Estimates, from a fitted model

# ML-estimated atomic volume Ω [Å³/atom]; ML-estimated formation enthalpy [eV atom⁻¹]; ML-estimated melting temperature T_m [K]; ML-estimated Debye temperature Θ_D [K]
NaCaN: 16.92 -0.53 1200 469
HoH₆N₃O₉: 10.64 -0.93 500 293
NaKB₂S₁₀N₂: 21.6 -0.48 590 243
LiErBaS₃: 23.4 -2.22 1800 286
SnAg₂K₂S₄: 25.8 -0.78 1000 189
TmDyS₃: 22.2 -2.32 1800 277
VSb₇Fe₈O₂₄: 12.90 -1.64 1400 400
MgEuAsO: 19.32 -2.10 1700 306
Cu₅ErF₁₃: 12.31 -2.37 1100 344
Sr₂Li₂AlP₃S₁₁.₅₂Se₀.₄₈ [P2₁/c]: 22.4 -1.16 1100 286
CaB2H2O5: 9.16 -2.41 1000 555
BaH₆C₂N₄Fe₄: 10.84 -0.31 1000 384
TbK₃Ge₂O₇: 16.55 -2.45 1500 357
Sr₃Sb₂Te₂: 34.5 -1.35 1500 198
GdRb₃Cl₆ [Fm-3m]: 34.6 -2.41 1000 168
BaV₂Rb₂P₂O₁₂: 15.64 -2.64 1200 337